1. Zr$_2$Si contact to AlGaSb$_2$(001): ML-r2SCAN specific interfacial energy 0.56 J/m²
2. tetragonal H$_4$K$_2$Pd (space group #139): ML-r2SCAN average lattice thermal conductivity κ$_L$ at 300 K without isotope scattering (Boltzmann transport equation, r2SCAN) 2.95 W/(m·K)
3. amorphous Sb56Ge10Te34: ML-r2SCAN with HSE06's shift (remark: a learned potential made the glass; this method failed a lab check) estimated E$_g$ (Tauc) 0.30 eV
4. CoBeSi (space group P4/nmm), (111) surface: ML-r2SCAN surface energy per unit area 1.35 J/m²
5. Ti3Pd5 on AlN(000-1): ML-r2SCAN specific interfacial energy 1.98 J/m²
6. AgIn2PSe2 (space group I-4m2), Si on In's site: ML-r2SCAN+rVV10 with HSE06 band edges (remark: further charges may be stable) (+1/0) level relative to the valence band maximum 0.85 eV
7. a-ZrO$_2$–Tc$_3$Ti interface: ML-r2SCAN (remark: a learned potential made the glass; this method failed a lab check) effective gate work function φ$_m$,eff 4.11 eV
8. monoclinic IK$_3$O$_6$Rb$_2$ (space group #12), fluorine incorporated on the oxygen sublattice: ML-r2SCAN with HSE06 band edges (remark: further charges may be stable) (+1/0) level relative to the valence band maximum 2.16 eV
9. CaF$_2$(111) (Fm-3m)/Ba$_4$Ta$_2$O$_9$(10-10) (P6$_3$/m): ML-r2SCAN+rVV10 with HSE06 band edges valence-band offset (CaF$_2$ minus Ba$_4$Ta$_2$O$_9$) -4.24 eV
10. Ba3Ta4O12 (space group P4/mmm): ML-r2SCAN modulus of rigidity 115 GPa
11. SrO(100) (Fm-3m)/SnSb$_2$Te$_4$(0001) (R-3m): ML-r2SCAN+rVV10 (remark: this method failed a lab check) work of separation per unit area 0.34 J/m²
12. monoclinic AsCsF$_4$O (space group #14): ML-r2SCAN estimated energy gap 5.05 eV